Surrogate-model predictions

ML-r2SCAN run on TiNiPtIn (#119) finished: plasma energy ħω_p = 1.79 eV
ML-HSE06 run on GdLaO3 (#194) finished: ion-clamped dielectric constant = 3.84
ML-HSE06 run on Hg3BeS4 (#121), (102) surface plane, from the bulk band edges finished: valence band maximum below the vacuum level = 6.35 eV
ML-r2SCAN run on AuSb2Se (#12), neutral Sb-site vacancy (V(Sb)), Sb-rich finished: ΔE_f = 0.43 eV
ML-r2SCAN run on Sr2NiIr2 (#71) finished: E_form = -0.25 eV per atom
ML-HSE06 + SOC run on InAs/In0.5625Al0.4375As0.125Sb0.875 interface on InP(001) (remark: this method failed a lab check) finished: valence band offset of the first layer with respect to the second layer = -0.63 eV
ML-r2SCAN with HSE06 band edges run on Pr5C2O8(SeO3)3F (#2), Al replacing O (Al(O)) (remark: further charges may be stable; 4f levels left out) finished: (1−/0) thermodynamic transition level above the valence band edge = 3.29 eV
ML-r2SCAN+rVV10 with HSE06 band edges run on trigonal HfS2(0001) on top of trigonal Te(10-10) finished: valence band offset of the film with respect to the substrate = -1.75 eV
ML-HSEsol run on Ba2MgSb2 (#36) (remark: without LO-TO splitting) finished: maximum zone-center phonon frequency (no LO-TO splitting) = 229 cm-1
ML-r2SCAN run on K on top of AlGaN2(000-1) finished: specific interfacial energy = 1.85 J m⁻²
ML-r2SCAN run on PrCuSb (#194) finished: plasma energy ħω_p = 1.99 eV
ML-r2SCAN run on Nd14Y2Se3S21 (#4) finished: bulk modulus K = 70 GPa
ML-r2SCAN+rVV10 with HSE06 band edges run on hexagonal YGa2(0001) deposited on tetragonal Ca2ZnN2(001) (remark: this method failed a lab check) finished: barrier height Φ_Bn = 0.57 eV
ML-r2SCAN+rVV10 run on amorphous Si0.69B0.25Na0.06Ox (remark: a learned potential made the glass) finished: formation energy = -2.85 eV per atom
ML-r2SCAN run on Y8Pd (#139) finished: E_form = -0.11 eV per atom
an ML model of a dielectric-dependent hybrid + SOC run on BiInO3/BiGa0.5In0.5O3 on Sr0.5Ca0.5HfO3(001) (remark: this method failed a lab check) finished: valence band offset of the first layer with respect to the second layer = -0.05 eV
ML-HSE06 run on KGaSnP2 (#160) finished: estimated energy band gap = 1.18 eV
ML-r2SCAN+D3 run on non-crystalline SiTe (atomic ratio Si:Te = 19:81) (remark: a learned potential made the glass) finished: estimated electronic band gap ignoring tail states = 1.11 eV
ML-r2SCAN run on non-crystalline GeSiTeSe (atomic ratio Ge:Si:Te:Se = 15:7:66:12) (remark: a learned potential made the glass) finished: static dielectric constant = 20.9
ML-r2SCAN+rVV10 run on RbSbSe3 (P21) finished: bulk modulus K = 17.2 GPa
ML-RPBE run on Ba2Pd5Cu3 (#72), (010) surface plane finished: ΔE_OH* (RPBE) = -0.58 eV
ML-r2SCAN with HSE06 band edges run on PtAl2Sb2O7 (#155), Sb-on-Al antisite (Sb(Al)) (remark: further charges may be stable) finished: (0/1+) thermodynamic transition level above the valence band edge = 1.19 eV
ML-DD-RSH-CAM run on Li3RhF6 (#148), interstitial Rh (Rh(i)) (remark: further charges may be stable) finished: (0/1+) thermodynamic transition level above the valence band edge = 5.39 eV
ML-HSE06 + SOC run on InAlAs (In fraction 0.5625)/In0.5Ga0.5As0.25P0.75 interface on InAs0.0625P0.9375(001) (remark: this method failed a lab check) finished: conduction band offset of the second layer with respect to the first layer = -0.06 eV
ML-r2SCAN run on Lu4Ti2C5 (C2/m) finished: shear modulus μ = 88 GPa
ML-r2SCAN+rVV10 run on non-crystalline Nb20.6P5.9Y2.9O70.6 (remark: a learned potential made the glass) finished: formation energy = -2.86 eV per atom
ML-r2SCAN run on TiSi on top of O-terminated diamond(100) finished: specific interfacial energy = -4.22 J m⁻²
ML-r2SCAN+rVV10 run on RhGe15Se24 (#1) finished: estimated energy band gap = 0.17 eV
ML-r2SCAN with HSE06 band edges run on SrO (#225), La replacing Sr (La(Sr)) (remark: further charges may be stable) finished: (0/1+) thermodynamic transition level above the valence band edge = 4.79 eV
ML-r2SCAN run on InYF6 (#201) finished: shear modulus μ = 23.6 GPa
ML-r2SCAN+rVV10 run on interface between Cr(110) and Li-terminated LiAlO2(101) (remark: this method failed a lab check) finished: ideal work of separation (W_sep) = 1.02 J m⁻²
ML-r2SCAN run on crystalline W3Ti gate on a-HfO2 (remark: a learned potential made the glass) finished: rigid work of separation = 3.39 J m⁻²